Surrogate-model predictions

With ML-predicted HSE06, we obtain for the (Li_i–B_Si) defect complex in 4H-SiC in P6_3mc a binding energy (positive if they attract) (B_Si(-1) + Li_i(+1) → B_Si–Li_i(0)) of 1.28 eV. With ML-predicted HSE06, we obtain for the (H_i–W_Ga) defect complex in beta-Ga2O3 in C2/m a binding energy (positive if they attract) (W_Ga(+2) + H_i(+1) → W_Ga–H_i(+3)) of -0.68 eV. With surrogate HSE06, we obtain for the (W_La–Mg_La) defect complex in hexagonal La2O3 a binding energy (positive if they attract) (between neutral defects) of 3.81 eV. With ML-predicted HSE06, we obtain for Cd on Ge's site next to W on Ge's site in alpha-quartz GeO2 in P3121 a binding energy (positive if they attract) (Cd_Ge(-2) + W_Ge(+1) → Cd_Ge–W_Ge(-1)) of 1.85 eV. Calculations on the (Nb_Si–B_Si) defect complex in zincblende Si0.5Ge0.5 (an ordered alloy) with ML-HSE06 yield a binding energy (positive if they attract) (Fermi level at mid-gap) of 0.24 eV. With ML-HSE06, we obtain for the (S_O–Fe_Al) defect complex in alpha-Al2O3 in R-3c a binding energy (positive if they attract) (Fe_Al(0) + S_O(0) → Fe_Al–S_O(0)) of 0.61 eV. With ML-estimated HSE06, we obtain for Cl on N's site next to interstitial N in wurtzite AlN in P63mc a binding energy (positive if they attract) (Fermi level at the conduction band's bottom) of 2.22 eV. Calculations on the (Na_i–As_C) defect complex in diamond (C) with surrogate HSE06 yield a binding energy (positive if they attract) (between neutral defects) of 1.62 eV. With ML-estimated HSE06, we obtain for Cu on In's site next to Mg on In's site in bixbyite In2O3 in Ia-3 a binding energy (positive if they attract) (Cu_In(-1) + Mg_In(-1) → Cu_In–Mg_In(-2)) of -0.17 eV. With ML-estimated HSE06, we obtain for Nb on Hf's site next to interstitial Cu in monoclinic HfO2 in P21/c a binding energy (positive if they attract) (Fermi level at the conduction band's bottom) of 0.2 eV. With ML-estimated HSE06, we obtain for the (Zr_In–Ga_Zn) defect complex in InGaZnO4 in P2/m (an ordered alloy) a binding energy (positive if they attract) (Fermi level at mid-gap) of -0.25 eV. Calculations on the (C_i–O_N) defect complex in GaN with ML-estimated HSE06 yield a binding energy (positive if they attract) (O_N(+1) + C_i(+1) → O_N–C_i(+2)) of -0.58 eV. Calculations on the (N_i–H_i) defect complex in MgO with estimated HSE06 yield a binding energy (positive if they attract) (Fermi level at the conduction band's bottom) of 0.07 eV. With estimated HSE06, we obtain for the (Ni_i–Co_i) defect complex in cubic Sc2O3 a binding energy (positive if they attract) (Fermi level at the conduction band's bottom) of 0.41 eV. With ML-predicted HSE06, we obtain for Ca on Si's site next to Hf on Si's site in α-quartz SiO2 in P3221 a binding energy (positive if they attract) (Ca_Si(-2) + Hf_Si(0) → Ca_Si–Hf_Si(-2)) of 0 eV. With ML-estimated HSE06, we obtain for Si on Zn's site next to interstitial H in zinc-blende ZnS in F-43m a binding energy (positive if they attract) (Fermi level at the conduction band's bottom) of 0.02 eV. With estimated HSE06, we obtain for the (Nb_Mo–Li_Mo) defect complex in 2H-MoS2 a binding energy (positive if they attract) (Li_Mo(0) + Nb_Mo(-1) → Li_Mo–Nb_Mo(-1)) of 0.2 eV. Calculations on the (H_i–In_Y) defect complex in cubic Y2O3 in Ia-3 with ML-estimated HSE06 yield a binding energy (positive if they attract) (In_Y(0) + H_i(-1) → In_Y–H_i(-1)) of 0.11 eV. Calculations on Na on Zr's site next to interstitial C in monoclinic ZrO2 in P21/c with ML-HSE06 yield a binding energy (positive if they attract) (Na_Zr(-3) + C_i(-2) → Na_Zr–C_i(-5)) of -0.83 eV. Calculations on the (O_i–Cu_Ga) defect complex in GaAs with estimated HSE06 yield a binding energy (positive if they attract) (Fermi level at mid-gap) of 0.03 eV. Calculations on the (Zr_In–Sb_In) defect complex in InP with ML-predicted HSE06 yield a binding energy (positive if they attract) (Sb_In(+1) + Zr_In(+1) + e⁻ → Sb_In–Zr_In(+1)) of -0.08 eV. Calculations on Sb on W's site next to interstitial Co in 2H-WSe2 in P63/mmc with ML-predicted HSE06 yield a binding energy (positive if they attract) (Fermi level at mid-gap) of 0.42 eV. With ML-estimated HSE06, we obtain for the (Cu_W–As_W) defect complex in 2H-WS2 a binding energy (positive if they attract) (As_W(-1) + Cu_W(-1) → As_W–Cu_W(-2)) of -0.13 eV. With ML-predicted HSE06, we obtain for As on Sn's site next to La on Sn's site in α-SnO in P4/nmm a binding energy (positive if they attract) (As_Sn(+1) + La_Sn(+1) → As_Sn–La_Sn(+2)) of 0.12 eV. Calculations on the (Ta_Si–Ag_Si) defect complex in Si with surrogate HSE06 yield a binding energy (positive if they attract) (Ag_Si(0) + Ta_Si(+1) → Ag_Si–Ta_Si(+1)) of 0.8 eV. With ML-estimated HSE06, we obtain for the (W_Zr–Al_Zr) defect complex in ordered Hf0.5Zr0.5O2 in Pc (an ordered alloy) a binding energy (positive if they attract) (Fermi level at mid-gap) of 0.64 eV. Calculations on the (O_N–La_B) defect complex in h-BN with ML-HSE06 yield a binding energy (positive if they attract) (La_B(+1) + O_N(+1) → La_B–O_N(+2)) of 0.95 eV. With ML-estimated HSE06, we obtain for O on F's site next to Zr on Ca's site in CaF2 in Fm-3m a binding energy (positive if they attract) (O_F(+1) + Zr_Ca(+2) → O_F–Zr_Ca(+3)) of -0.76 eV. With ML-estimated HSE06, we obtain for the (Li_i–P_O) defect complex in ZnO a binding energy (positive if they attract) (Fermi level at the valence band's top) of -0.66 eV. Calculations on the (Zn_Ga–Ba_Ga) defect complex in CuAu-type In0.5Ga0.5As (an ordered alloy) with surrogate HSE06 yield a binding energy (positive if they attract) (between neutral defects) of 0.59 eV. Calculations on the (Mg_La–F_O) defect complex in rhombohedral perovskite LaAlO3 with surrogate HSE06 yield a binding energy (positive if they attract) (F_O(+1) + Mg_La(-1) → F_O–Mg_La(0)) of 0.39 eV. Calculations on the (Na_i–B_Al) defect complex in AlAs with surrogate HSE06 yield a binding energy (positive if they attract) (between neutral defects) of -0.02 eV.